formula  symmetry  method  mean electron effective mass [m_e]
Fe$_{2}$CdTe$_{4}$  Pmn2$_{1}$, No. 31  ML-r2SCAN  3.0
MnZn$_{3}$S$_{4}$  P$\bar{4}$3m, No. 215  ML-r2SCAN  0.38
zinc imide  P4/nmm, No. 129  ML-r²SCAN+rVV10  0.32
Ga$_{12}$SbAs$_{2}$P$_{9}$  I222, No. 23  ML-r²SCAN+rVV10  0.31
AgMg$_{2}$LiP$_{2}$  P$\bar{6}$m2, No. 187  ML-r²SCAN+rVV10  0.29
terbium titanate  C2/m, No. 12  ML-r2SCAN  5.9
SrSi$_{2}$S$_{4}$  Fdd2, No. 43  ML-r2SCAN  1.40
In$_{4}$Al$_{2}$Mn$_{3}$Se$_{9}$S$_{3}$  P2$_{1}$2$_{1}$2$_{1}$, No. 19  ML-r2SCAN  0.274
Ca$_{2}$GeO$_{2}$Se$_{2}$  C2/m, No. 12  ML-r2SCAN  0.54
RbAs$_{2}$S$_{4}$  P$\bar{1}$, No. 2  ML-r²SCAN+rVV10  0.75
Hf$_{3}$Ba$_{8}$As$_{4}$O$_{24}$  Cm, No. 8  ML-r2SCAN  0.60
Li$_{5}$P$_{3}$O$_{10}$  C2/c, No. 15  ML-r2SCAN  0.61
SnTi$_{2}$SrBaO$_{7}$  P1, No. 1  ML-r2SCAN  1.13
Ca$_{3}$SiO  C222$_{1}$, No. 20  ML-r2SCAN  0.232
NpNa$_{2}$TeO$_{7}$  Ama2, No. 40  ML-r²SCAN+U  9.0
Sn$_{2}$Na$_{2}$Se$_{3}$  Cc, No. 9  ML-HSE06 with spin-orbit coupling where it matters, over all directions  0.47
TaSnGeOsRh  F$\bar{4}$3m, No. 216  ML-r2SCAN  0.45
CdK$_{2}$Rb$_{2}$As$_{2}$  R$\bar{3}$m, No. 166  ML-r²SCAN+rVV10  0.259
H26C36SBrN5  P2_1, #4  ML-r²SCAN+rVV10  7.8
ZnLiTlS$_{2}$  I$\bar{4}$m2, No. 119  ML-r2SCAN  0.35
In$_{3}$Nb$_{2}$TiB$_{3}$F$_{18}$  Pmc2$_{1}$, No. 26  ML-r²SCAN+U  30
C26H30N4O9  P21  ML-r²SCAN+rVV10  14.6
Zr$_{2}$RhMnTe$_{2}$  P$\bar{4}$m2, No. 115  ML-r²SCAN+rVV10  0.95
PaInNiS$_{3}$  Cmcm, No. 63  ML-r2SCAN  8.4
SrSb$_{2}$Xe$_{5}$F$_{22}$  Fmmm, No. 69  ML-r2SCAN  1.41
beta-K2SO4-type rubidium tetrachlorocobaltate  -  ML-r²SCAN+U+rVV10  26.9
MoAgZn$_{4}$P$_{2}$O$_{12}$  P$\bar{1}$, No. 2  ML-r2SCAN  4.3
thulium nitrate  P2$_{1}$/c, No. 14  ML-r²SCAN+rVV10  3.8
β-barium hexafluorozirconate  -  ML-r2SCAN  11.1
Cs2PtI4  P-43m  ML-r²SCAN+rVV10  0.70
high-temperature Ru$_{2}$Ge$_{3}$  -  ML-HSE06 with spin-orbit coupling where it matters, over all directions  1.38
PaPb$_{2}$Ag$_{3}$O$_{6}$  P$\bar{3}$m1, No. 164  ML-r2SCAN  0.90